SrB2C2 (Cmce), Sr vacancy defect by ML-HSE06 (remark: further charges may be stable) → acceptor level (1-/0) above Ev 0.0 eV
ZrAu6Ge2S8 (Pbcm), Au on Ge's site by ML-HSE06 (remark: further charges may be stable) → acceptor level (1-/0) above Ev 0.6 eV
Cu3VTe4 (P-43m), F-for-Te substitution by ML-r2SCAN+rVV10 with HSE06 band edges (remark: further charges may be stable) → acceptor level (1-/0) above Ev 0.8 eV
CaGeO3 (C2), Ca vacancy defect by ML-HSE06 (remark: further charges may be stable) → acceptor level (1-/0) above Ev 1.4 eV
Sr(NO3)2 (Pa-3), I-for-O substitution by ML-HSE06 (remark: further charges may be stable) → acceptor level (1-/0) above Ev 3.7 eV
Co2Sn3Te3 (R-3), Co vacancy defect by ML-HSE06 (remark: further charges may be stable) → acceptor level (1-/0) above Ev 0.3 eV
AlPS4 (P-42c), Si-for-Al substitution by ML-HSE06 (remark: further charges may be stable) → acceptor level (1-/0) above Ev 3.0 eV
CaMgRh2O5 (Pmc21), Co on Rh's site by ML-HSE06 (remark: further charges may be stable) → acceptor level (1-/0) above Ev 1.0 eV
PtSiSb (Pbca), Sn on Sb's site by ML-HSE06 (remark: further charges may be stable) → acceptor level (1-/0) above Ev 0.0 eV
α-Mg3Sb2, Co-for-Mg substitution by ML-r2SCAN+rVV10 with HSE06 band edges (remark: further charges may be stable) → acceptor level (1-/0) above Ev 0.4 eV
Ba6ScAl(BO3)6 (R-3), B vacancy defect by ML-r2SCAN with HSE06 band edges (remark: further charges may be stable) → acceptor level (1-/0) above Ev 2.3 eV
Cu6Zn3Sn3Te4S8 (Cm), N-for-Te substitution by ML-DD-RSH-CAM (remark: further charges may be stable) → acceptor level (1-/0) above Ev 0.2 eV
Rb4Th2(P2O6)3 (P-1), Rb vacancy defect by ML-r2SCAN+rVV10 with HSE06 band edges (remark: further charges may be stable) → acceptor level (1-/0) above Ev 1.5 eV
BaLaNbO5 (P21/c), La on Nb's site by ML-HSE06 (remark: further charges may be stable) → acceptor level (1-/0) above Ev 1.1 eV
As2O5 (Pnma), interstitial O by ML-r2SCAN+rVV10 with HSE06 band edges (remark: further charges may be stable) → acceptor level (1-/0) above Ev 2.8 eV
NiS2 (Pnnm), S vacancy defect by ML-r2SCAN with HSE06 band edges (remark: further charges may be stable) → acceptor level (1-/0) above Ev 1.1 eV
Zn2GaPN4 (I-4), C on N's site by ML-r2SCAN with HSE06 band edges (remark: further charges may be stable) → acceptor level (1-/0) above Ev 1.6 eV
GeSiO4 (P3121), Al on Ge's site by ML-r2SCAN with HSE06 band edges (remark: further charges may be stable) → acceptor level (1-/0) above Ev 2.3 eV
suredaite (PbSnS3), Sn-on-S antisite by ML-r2SCAN+rVV10 with HSE06 band edges (remark: further charges may be stable) → acceptor level (1-/0) above Ev 1.2 eV
ordered ZrSe0.5S1.5 (C2/m), W-for-Zr substitution by ML-DD-RSH-CAM (remark: further charges may be stable) → acceptor level (1-/0) above Ev 1.4 eV
Cu2CdGeTe4 (I-42m), Nd on Te's site by ML-r2SCAN+rVV10 with HSE06 band edges (remark: further charges may be stable; 4f levels left out) → acceptor level (1-/0) above Ev 0.3 eV
Cu2GeTe3 (Cc), Cu-on-Ge antisite by ML-r2SCAN with HSE06 band edges (remark: further charges may be stable) → acceptor level (1-/0) above Ev 0.0 eV
Sr3Ga3SbGe2O14 (P321), Zn-for-Sr substitution by ML-HSE06 (remark: further charges may be stable) → acceptor level (1-/0) above Ev 4.6 eV
Mg3WN4 (Pmn21), Zr-for-Mg substitution by ML-r2SCAN with HSE06 band edges (remark: further charges may be stable) → acceptor level (1-/0) above Ev 4.3 eV
AgZn3InS5 (P1), Li on Zn's site by ML-HSE06 (remark: further charges may be stable) → acceptor level (1-/0) above Ev 0.1 eV
BaZnAsF (P4/nmm), Zr-for-Zn substitution by ML-r2SCAN with HSE06 band edges (remark: further charges may be stable) → acceptor level (1-/0) above Ev 1.3 eV
CsSeCN (Pnma), H interstitial by ML-HSE06 (remark: further charges may be stable) → acceptor level (1-/0) above Ev 2.4 eV
YTaO4 (C2/c), N on O's site by ML-HSE06 (remark: further charges may be stable) → acceptor level (1-/0) above Ev 1.9 eV
Cu2CdGeTe2Se2 (Fmm2), C-for-Se substitution by ML-r2SCAN+rVV10 with HSE06 band edges (remark: further charges may be stable) → acceptor level (1-/0) above Ev 0.1 eV
YBS2Se (Cmc21), N-for-S substitution by ML-DD-RSH-CAM (remark: further charges may be stable) → acceptor level (1-/0) above Ev 0.9 eV
CaZn2Sb2 (P-3m1), Y-for-Zn substitution by ML-r2SCAN+rVV10 with HSE06 band edges (remark: further charges may be stable) → acceptor level (1-/0) above Ev 0.4 eV